Calculated results with some random noise added

Formula	Space group	Case	Theory	Remark	Result
4H-carborundum	-	(As_Si + P_C) complex	approximate DFT-HSE06	As_Si–P_C(0) can rearrange into a lower defect	pair binding energy (positive = bound) for As_Si^{+} + P_C^{+} + 2 e⁻ → (As_Si–P_C)^{0} 0.77 eV
hexagonal boron nitride	-	(Be_B + C_N) complex	approximate DFT-HSE06	-	pair binding energy (positive = bound) for p-type limit, E_F = E_v 0.43 eV
zinc telluride	F-43m, #216	point defect V_Zn	approximate DFT-HSE06	-	(-/2-) thermodynamic transition level above the valence band edge 0.62 eV
hafnon (hafnium(IV) silicate)	-	(Al_Si + H_i) complex	approximate DFT-HSE06	-	(+/0) thermodynamic transition level above the valence band edge 0.84 eV